| Crystal | Symmetry | System | Method | Remark | Result |
|---|---|---|---|---|---|
| Os9N4 | R32 | (10-12) surface | ML-r2SCAN | - | workfunction 5.19 eV |
| triclinic ZrTaNiAs2 | #2 | - | ML-r2SCAN | - | predicted energy band gap 0.00 eV |
| triclinic Ni3Ir2Zn(011) slab | #2 | - | ML-r2SCAN | - | γ_surf 2.21 J/m^2 |
| Ce(001) on Al2O3(0001) (corundum structure) | - | - | ML-r²SCAN+rVV10 | this method failed a lab check | W_sep 1.69 J/m^2 |
| tetragonal Sc2CaGe2 | #127 | - | ML-r2SCAN | - | formation enthalpy -0.77 eV/atom |
| Mg0.73B0.17Ba0.1OxNy glass (N/(N+O) = 0.71) | - | - | ML-r²SCAN with HSE06's shift | a learned potential made the glass; this method failed a lab check | predicted optical band gap (Tauc) 2.85 eV |
| monoclinic Sr5GeP2 | #14 | - | ML-r2SCAN | - | high-frequency dielectric constant 9.8 |
| orthorhombic InTi5Si6 | #71 | - | ML-r2SCAN | - | plasma energy ħω_p 2.87 eV |